{"compound": "La3ScO6", "space_group": "R-3", "system": "La migration by the interstitial mechanism, charge: 3, path: the easiest", "method": "ML-r²SCAN on a learned potential's paths", "activation energy for migration [eV]": 1.18}
{"compound": "Al(100) on top of YScO₃(100)", "method": "ML-r²SCAN+rVV10 with HSE06 band edges", "remark": "this method failed a lab check", "Schottky barrier to the conduction band [eV]": 1.90}
{"compound": "K₂Cu₃O₄", "space_group": "R-3m", "method": "ML-r²SCAN+U+rVV10", "shear modulus [GPa]": 25.4}
{"compound": "Mg₂BiF₂", "space_group": "I4/mmm", "system": "(114) surface plane", "method": "ML-r²SCAN+rVV10", "electron work function [eV]": 3.97}
{"compound": "cubic GeTe(110) on top of cubic PbTiO₃(110)", "method": "ML-r²SCAN+rVV10 with HSE06 band edges", "ΔEv (GeTe relative to PbTiO₃) [eV]": 2.60}
{"compound": "amorphous Ge₃₂Se₅₇S₁₁", "method": "ML-r²SCAN+rVV10", "remark": "a learned potential made the glass", "energy of formation [eV per atom]": -0.20}
{"compound": "TiV5Pt6", "space_group": "Immm", "method": "ML-r2SCAN", "unscreened plasma frequency [eV]": 2.86}
{"compound": "PbZr₀.₂₅Ti₀.₇₅O₃/SrTiO₃ heterojunction, pseudomorphic on NaTa₀.₂₅Nb₀.₇₅O₃(001)", "method": "an ML model of a dielectric-dependent hybrid + spin-orbit coupling", "remark": "this method failed a lab check", "ΔEc (SrTiO₃ relative to PbZr₀.₂₅Ti₀.₇₅O₃) [eV]": 0.21}
{"compound": "KRbYPuTe₂O₂", "space_group": "P2", "method": "ML-HSE06", "estimated band-gap energy [eV]": 2.07}
{"compound": "amorphous Ge21Te20Se48S11", "method": "ML-r²SCAN+rVV10", "remark": "a learned potential made the glass", "energy of formation [eV per atom]": -0.11}
{"compound": "apatite Ca₅(PO₄)₃F", "method": "ML-r2SCAN", "mh* [m0]": 9.0}
{"compound": "amorphous 57.5ZrO₂–14.9In₂O₃–27.6HfO₂ (mol%)", "method": "ML-r²SCAN+rVV10", "remark": "a learned potential made the glass", "mass density (ρ) [g/cm³]": 6.80}
{"compound": "TaMoN", "space_group": "P3m1", "method": "ML-r2SCAN", "compression modulus [GPa]": 313}
{"compound": "MgO₂H₂(0001) on top of Ag₅SbS₄(010)", "method": "ML-r²SCAN+rVV10 with HSE06 band edges", "ΔEv (MgO₂H₂ relative to Ag₅SbS₄) [eV]": 0.32}
{"compound": "RbLiCdO₂", "space_group": "C2/m", "system": "(20-1) surface plane, from the bulk band edges", "method": "ML-r²SCAN+rVV10", "IP [eV]": 3.38}
{"compound": "GaNbTc2", "space_group": "P2", "system": "(10-1) surface", "method": "ML-r2SCAN", "electron work function [eV]": 4.27}
{"compound": "chalcopyrite MgGeP₂", "system": "(100) surface plane", "method": "ML-r²SCAN+rVV10", "γ_surf [J m-2]": 1.04}
{"compound": "amorphous La75Hf25 oxynitride with 18% N", "method": "ML-r²SCAN+rVV10", "remark": "a learned potential made the glass", "modulus of elasticity [GPa]": 86}
{"compound": "C₄H₈CrO₅", "space_group": "C2/c", "system": "neutral O monovacancy, O-rich growth conditions", "method": "ML-r2SCAN", "E_f [eV]": 4.07}
{"compound": "Li3NbO4", "space_group": "P-1", "method": "ML-r2SCAN", "direction-averaged coefficient of linear thermal expansion (CLTE) at 300 K [×10⁻⁶ K⁻¹]": 20.9}
{"compound": "In(101)/GaPO₄(01−12) (berlinite structure) interface", "method": "ML-r²SCAN+rVV10 with HSE06 band edges", "Schottky barrier to the conduction band [eV]": 2.28}
{"compound": "a-ZrO₂ with a crystalline VNbN₂ overlayer, interfacial oxygen 7 nm⁻²", "method": "ML-r2SCAN", "remark": "a learned potential made the glass", "rigid work of separation [J m-2]": 4.04}
{"compound": "Sc6UInGeO13", "space_group": "F-43m", "method": "ML-r²SCAN+U", "formation energy from the elements [eV per atom]": -3.36}
{"compound": "TaBiB", "space_group": "P-3m1", "method": "ML-r²SCAN+rVV10", "compression modulus [GPa]": 76}
{"compound": "InGeSe₃", "space_group": "R-3", "system": "(02-21) surface plane", "method": "ML-r2SCAN", "energy of fluorine adsorption with the regularized-restored SCAN (r²SCAN) functional [eV]": 0.30}
{"compound": "CdOsBr₆", "space_group": "C2/m", "method": "ML-HSE06 with spin-orbit coupling", "estimated band-gap energy [eV]": 1.49}
{"compound": "P-3m1 SiTe2(01-11) on R3m GeTe(11-20)", "method": "ML-r²SCAN+rVV10", "remark": "this method failed a lab check", "work of separation per unit area [J m-2]": 0.38}
{"compound": "tetragonal double perovskite Ba₂YTaO₆", "system": "at 300 kelvin", "method": "ML-r2SCAN", "isotopically pure lattice thermal conductivity [W m⁻¹ K⁻¹]": 2.08}
{"compound": "Pt(111)/YTaO₄(010) (M′-fergusonite structure) interface", "method": "ML-r²SCAN+rVV10 with HSE06 band edges", "Schottky barrier to the conduction band [eV]": 1.93}
{"compound": "RuSb₂", "space_group": "Pnnm", "system": "C-for-Sb substitution, under the most favorable growth conditions for the defect", "method": "ML-r²SCAN with HSE06 band edges", "remark": "further charges may be stable", "energy of defect formation with the Fermi level at the gap centre [eV]": 3.98}
{"compound": "monolayer GeS on VS2", "method": "ML-r²SCAN+rVV10", "unrelaxed W_sep [J m-2]": 0.35}
{"compound": "AgMg(110)/ZrSiO₄(100) (zircon structure) interface", "method": "ML-r²SCAN+rVV10", "remark": "this method failed a lab check", "interface separation energy [J m-2]": 0.98}